Surrogate-model predictions

ML-DFT-HSE06 gives the indium–lithium complex (In(Ga)–Li(Ga)) in β-gallium oxide in C2/m (remark: shallow levels aren't counted) a (0/-1) charge transition level below the CBM of 2.82 eV.
ML-predicted DFT-HSE06 predicts that the hafnium–indium complex (Hf(Sr)–In(Ti)) in tetragonal strontium titanate in I4/mcm (remark: shallow levels aren't counted) has a (0/-1) charge transition level below the CBM of 0.01 eV.
ML-estimated DFT-HSE06 gives the strontium–nitrogen complex (Sr(Ga)–N(i)) in wurtzite gallium nitride in P63mc (remark: shallow levels aren't counted) a (-1/-2) charge transition level below the CBM of 0.03 eV.
ML-DFT-HSE06 gives Ti on Hf's site next to W on Zr's site in HfZrO4 in Pc (an ordered alloy) (remark: shallow levels aren't counted) a (0/-1) charge transition level below the CBM of 1.8 eV.
ML-estimated DFT-HSE06 gives the cadmium–fluorine complex (Cd(Hf)–F(O)) in o-hafnium oxide in Pca21 (remark: shallow levels aren't counted) a (+1/0) charge transition level below the CBM of 5.18 eV.
estimated DFT-HSE06 gives the antimony–lithium complex (Sb(La)–Li(i)) in A-lanthanum oxide (remark: shallow levels aren't counted) a (-1/-3) charge transition level below the CBM of 0.29 eV.
surrogate DFT-HSE06 predicts that the fluorine–potassium complex (F(O)–K(Hf)) in zircon-type hafnium silicate (remark: shallow levels aren't counted) has a (0/-1) charge transition level below the CBM of 5.69 eV.
ML-DFT-HSE06 predicts that the nitrogen–nickel complex (N(Si)–Ni(i)) in zinc blende SiGe (ordered alloy) (remark: shallow levels aren't counted) has a (+1/0) charge transition level below the CBM of 0.93 eV.
ML-estimated DFT-HSE06 predicts that the magnesium–silicon complex (Mg(In)–Si(O)) in IGZO in P2/m (ordered alloy) (remark: shallow levels aren't counted) has a (+1/0) charge transition level below the CBM of 0.47 eV.
ML-estimated DFT-HSE06 gives the carbon–lithium complex (C(Mg)–Li(i)) in rock salt magnesium oxide (remark: shallow levels aren't counted) a (+3/+1) charge transition level below the CBM of 2.8 eV.
surrogate DFT-HSE06 predicts that the tungsten–copper complex (W(In)–Cu(i)) in bixbyite indium oxide (remark: shallow levels aren't counted) has a (+5/+4) charge transition level below the CBM of 2.08 eV.
surrogate DFT-HSE06 predicts that the hafnium–lithium complex (Hf(Al)–Li(i)) in alpha-alumina in R-3c (remark: shallow levels aren't counted) has a (+2/+1) charge transition level below the CBM of 2.03 eV.